ML estimates for possibly hypothetical materials:

When Au₃SeS₄ (space group Pmn2₁) is calculated with ML-DFT-r2SCAN, the reflectivity at 650 nm is 31.9 %.

When Ag₄Ir₃Zn₂ (space group P-1) is calculated with ML-DFT-r2SCAN, the reflectivity at 650 nm is 62.5 %.

We ran ML-DFT-r2SCAN on SrPtIn₅ (space group P4/mmm) and found that its reflectivity at 650 nm is 71.8 %.

We ran ML-DFT-r2SCAN on TiZn₂Si₃Ni₃Pt₁₂ (space group R-3m) and found that its reflectivity at 650 nm is 61.4 %.

When Ca4SnAs (space group P4/mmm) is calculated with ML-DFT-r2SCAN, the reflectivity at 650 nm is 30.6 %.

We ran ML-DFT-r2SCAN on MgOsP (space group P-62m) and found that its reflectivity at 650 nm is 45.7 %.

We ran ML-DFT-r2SCAN on Cu₇SrSe₂ (space group I4/mmm) and found that its reflectivity at 650 nm is 44.8 %.

When Ba14In2BIr2 (space group P63/mcm) is calculated with ML-DFT-r2SCAN, the reflectivity at 650 nm is 49.9 %.

When LaPd7Cu5 (space group Imm2) is calculated with ML-DFT-r2SCAN, the reflectivity at 650 nm is 56.9 %.

When LaHf18Bi6PtRh3 (space group C2/m) is calculated with ML-DFT-r2SCAN, the reflectivity at 650 nm is 52.8 %.

We ran ML-DFT-r2SCAN on LaTbRu₁₀ (space group Pmmm) and found that its reflectivity at 650 nm is 69.9 %.

When Sr3In4Sn2 (space group P-6m2) is calculated with ML-DFT-r2SCAN, the reflectivity at 650 nm is 58.9 %.

We ran ML-DFT-r2SCAN on V4SnN2S (space group P-6m2) and found that its reflectivity at 650 nm is 56.3 %.

We ran ML-DFT-r2SCAN on Ca₂AgAu₂ (space group Immm) and found that its reflectivity at 650 nm is 68.4 %.

We ran ML-DFT-r2SCAN on PdAl2Ga8 (space group F222) and found that its reflectivity at 650 nm is 81.3 %.

When MgCo₂Sn₂ (space group Pmmn) is calculated with ML-DFT-r2SCAN, the reflectivity at 650 nm is 50.2 %.

When Ca₃Ba₃Ir₄ (space group Amm2) is calculated with ML-DFT-r2SCAN, the reflectivity at 650 nm is 46.8 %.

We ran ML-DFT-r2SCAN on Y₆Sc₁₀Mn₂Sn₃ (space group P-43m) and found that its reflectivity at 650 nm is 51.2 %.

We ran ML-DFT-r2SCAN on CoGa4 (space group Im-3m) and found that its reflectivity at 650 nm is 49.2 %.

We ran ML-DFT-r2SCAN on BeHg₄ (space group Im-3m) and found that its reflectivity at 650 nm is 75.8 %.

We ran ML-DFT-r2SCAN on BaZnInSn2 (space group I-4m2) and found that its reflectivity at 650 nm is 59.3 %.

We ran ML-DFT-r2SCAN on Rb2Zr2Ti2Cr3S9 (space group Pm) and found that its reflectivity at 650 nm is 28.4 %.

When Pt8PTe7 (space group P-4m2) is calculated with ML-DFT-r2SCAN, the reflectivity at 650 nm is 50.2 %.

We ran ML-DFT-r2SCAN on TbZn₂ (space group Cmcm) and found that its reflectivity at 650 nm is 60.2 %.